README: all listed values are machine-learned estimates of what the stated method would give and should not be cited as calculations or measurements. Some random noise has been added.

Based on estimated HSE06, the binding energy (energy released when two neutral defects form a neutral pair) for the Ru adatom with substitutional Y on the Mo site as its nearest neighbour in monolayer MoS2 is estimated at 2.1 eV.
Turning to the first-neighbour pair formed by an extra Ni atom between lattice sites and one As atom in place of a host Ge atom in SiGe (F-43m), the estimated HSE06 pairing energy (isolated neutral defects minus neutral pair, positive if bound) amounts to about 0.2 eV.
What does estimated HSE06 give for the interstitial detachment energy (cost of moving the added interstitial far from the cluster, all species neutral) of the complex formed when B at an interstitial site joins a vacancy with four Se on neighbouring lattice sites in silicon? 2.7 eV.
Going by estimated r2SCAN, the segregation energy (energy change on moving the dopant from inside the semiconductor to its most stable interface site) for Mn at an interstitial site at an interface site in the amorphous CaO/Si(001) stack (remark: an idealized interface; a learned potential made the glass) should be about -0.1 eV.
Density functional theory with estimated HSE06 puts the binding energy (drop in energy from two distant neutral defects to one neutral pair) for a pair of adjacent defects in SiGe (F-43m) comprising Al substituting for Si and Sb substituting for Si at 1.63 eV.
